{"compound": "magnesium dititanate (110) [Cmcm]/cadmium sulfide (10-10) [P6_3mc] interface", "method": "ML-r2SCAN+rVV10 with HSE06 band edges", "valence band offset (MgTi2O5 relative to CdS) [eV]": -1.6}
{"compound": "interface of AlxGa1−xAs (x = 0.1875) with In0.25Al0.75As0.375P0.625 on GaP(001)", "method": "ML-HSE06 + spin-orbit coupling", "remark": "this method failed a lab check", "valence band offset (Al0.1875Ga0.8125As relative to In0.25Al0.75As0.375P0.625) [eV]": 0.6}